Neural-network predictions for known or invented materials (not simulated directly).

| formula | method | remark | n-type Schottky barrier height [eV] |
|---|---|---|---|
| Pd₂Si/AlGaN₂(0001̄) Schottky contact | ML-r2SCAN with HSE06 band edges | this method failed a lab check | 2.76 |
| V₂C/4H-SiC(0001) Schottky contact | ML-r2SCAN with HSE06 band edges | this method failed a lab check | 1.27 |
| MoIr₃/α-Ga₂O₃(0001) Schottky contact | ML-r2SCAN with HSE06 band edges | this method failed a lab check | 1.20 |
| ErH2 on Si(110) | ML-r2SCAN with HSE06 band edges | this method failed a lab check; 4f levels left out | 0.33 |
| CuAl₂/c-BN(110) Schottky contact | ML-r2SCAN with HSE06 band edges | this method failed a lab check | 2.60 |
| Ta3Au on AlGaN2(0001) | ML-r2SCAN with HSE06 band edges | this method failed a lab check | 0.90 |
| Ca₅Ag₃/AlGaAs₂(001) Schottky contact | ML-r2SCAN with HSE06 band edges | this method failed a lab check | 0.51 |
| V₃Ge/GaN(0001̄) Schottky contact | ML-r2SCAN with HSE06 band edges | this method failed a lab check | 0.89 |
| TiRe/Si(001) Schottky contact, with B segregated at the interface | ML-r2SCAN with HSE06 band edges | this method failed a lab check | 0.32 |
| NiBi₂/AlSb(110) Schottky contact | ML-r2SCAN with HSE06 band edges | this method failed a lab check | 1.01 |
| NbPt2 on ZnS(110) | ML-r2SCAN with HSE06 band edges | this method failed a lab check | 1.49 |
| PdZn/diamond(110) Schottky contact | ML-r2SCAN with HSE06 band edges | this method failed a lab check | 4.08 |
| Pt₅Ga₃/GaN(0001̄) Schottky contact | ML-r2SCAN with HSE06 band edges | this method failed a lab check | 1.26 |
| VNi2Ga on CdS(0001) | ML-r2SCAN with HSE06 band edges | this method failed a lab check | -0.05 |
| Cr₃Si/6H-SiC(0001) Schottky contact | ML-r2SCAN with HSE06 band edges | this method failed a lab check | 1.01 |
| BeAu/c-BN(110) Schottky contact | ML-r2SCAN with HSE06 band edges | this method failed a lab check | 2.68 |
| VB/Si(001) Schottky contact, with Ge segregated at the interface | ML-r2SCAN with HSE06 band edges | this method failed a lab check | 0.51 |
| La₅Si₃/F-terminated diamond(111) Schottky contact | ML-r2SCAN with HSE06 band edges | this method failed a lab check | 0.42 |
| Pd₅B₂/Si(001) Schottky contact, with Te segregated at the interface | ML-r2SCAN with HSE06 band edges | this method failed a lab check | 0.42 |
| NiAs/Ge(001) Schottky contact | ML-r2SCAN with HSE06 band edges | this method failed a lab check | 0.60 |
| VSi2 on GaN(10-10) | ML-r2SCAN with HSE06 band edges | this method failed a lab check | 0.66 |
| MgPd/InAlP₂(001) Schottky contact | ML-r2SCAN with HSE06 band edges | this method failed a lab check | 1.06 |
| Y₂Au/GaN(0001) Schottky contact | ML-r2SCAN with HSE06 band edges | this method failed a lab check | 0.93 |
| WIr3 on Si(001), with segregated Pd | ML-r2SCAN with HSE06 band edges | this method failed a lab check | 0.69 |